A fitted model's guesses

formula, space group, method, valence spin splitting [meV]
trigonal calcium zirconium bismuth sulfide (CaZrBi2S6), P3, ML-r²SCAN+SOC, 14.88